CdS (000$\bar{1}$) contacted by Y$_{5}$Si$_{3}$
functional: ML-r2SCAN with HSE06 band edges
remark: this method failed a lab check
electron barrier: 0.00 eV

Mg$_{4}$Rh$_{3}$Au (R$\bar{3}$m)
functional: ML-r2SCAN
formation energy: -0.56 eV per atom

Nb$_{3}$Li$_{2}$Te$_{5}$ (I$\bar{4}$3m), point defect H$_{\mathrm{Te}}$
functional: ML-HSE06
remark: further charges may be stable
transition level above valence band (+1/0): 0.50 eV

Cu2HgSiS4 (Pmn21), Ni on Cu's site
functional: ML-r2SCAN with HSE06 band edges
remark: further charges may be stable
transition level above valence band (0/-1): 1.66 eV

BaZnF$_{4}$ (Cmc2$_{1}$), point defect S$_{\mathrm{F}}$
functional: ML-HSE06
remark: further charges may be stable
transition level above valence band (+1/0): 2.28 eV

Zn3O2 (P42/mcm), O vacancy
functional: ML-HSE06
remark: further charges may be stable
transition level above valence band (+1/0): 0.50 eV

LaEr$_{3}$S$_{4}$ (R3m)
functional: ML-r2SCAN
remark: 4f levels left out
estimated band gap: 0.00 eV

SrNi$_{3}$Sb$_{3}$(221) slab (Pm$\bar{3}$)
functional: ML-r2SCAN
surface energy: 0.67 J/m²

Rb$_{10}$In$_{7}$ReH$_{22}$ (Pnma)
functional: ML-HSE06
electronic permittivity: 3.65

Al0.6875Ga0.3125As/GaAs0.6875P0.3125 on InP(001)
functional: ML-HSE06 + SOC
remark: this method failed a lab check
hole barrier from the first layer into the second: -0.34 eV

amorphous GeSeS (atomic ratio Ge:Se:S = 19:62:19)
functional: ML-r2SCAN+rVV10
remark: a learned potential made the glass
Young's modulus: 12.1 GPa

Cs$_{2}$Ta(O$_{2}$)F$_{5}$ (P1)
functional: ML-r2SCAN+rVV10
hole mass: 28.4 m_e

Mg$_{2}$PaSb$_{3}$ (C2/m)
functional: ML-r2SCAN+rVV10
hole mass: 0.86 m_e

ZnGeP$_{2}$ (I$\bar{4}$2d), point defect P$_{\mathrm{Ge}}$
functional: ML-HSE06
remark: further charges may be stable
transition level above valence band (+1/0): 1.63 eV

Sr$_{6}$InAl(TmO$_{3}$)$_{6}$ (R$\bar{3}$), at 300 kelvin
functional: ML-r2SCAN
isotopically pure lattice thermal conductivity: 3.01 W/(m K)

Li3CeSb2 (P-3m1)
functional: ML-HSE06
estimated band gap: 0.51 eV

Ga$_{2}$Hf$_{2}$O$_{7}$ (P$\bar{1}$)
functional: ML-r2SCAN, quasi-harmonic to first order
mean linear thermal expansion at 300 K by r2SCAN: 4.7 10⁻⁶/K

In2MoO6 (P42/mnm), Re on Mo's site
functional: ML-DD-RSH-CAM
remark: further charges may be stable
transition level above valence band (0/-1): 3.14 eV

CsRb3Gd3BiCl16 (P2/m)
functional: ML-HSE06
electronic permittivity: 2.73

LaNdW$_{2}$N$_{6}$ (R3)
functional: ML-r2SCANh
electronic permittivity: 10.2

Zr5Ge3 on Si(001)
functional: ML-r2SCAN
interface energy: 0.55 J/m²

interface of GaSb with Al$_{0.8125}$Ga$_{0.1875}$As$_{0.25}$Sb$_{0.75}$, coherently strained to (110)-oriented GaSb
functional: ML-HSE06 + SOC
remark: this method failed a lab check
electron barrier from the first layer into the second: 0.37 eV

R-3m TlBiS2(10-14) on P63/mmc WSe2(0001)
functional: ML-r2SCAN+rVV10 with HSE06 band edges
valence offset (film less substrate): 0.46 eV

CuAlSi$_{2}$P$_{4}$ (I$\bar{4}$), point defect Zn$_{\mathrm{i}}$
functional: an ML model of the study of a defect (r2SCAN, against HSE06's band edges)
remark: further charges may be stable
defect's formation energy in mid-gap, under the growth that favours it: 2.68 eV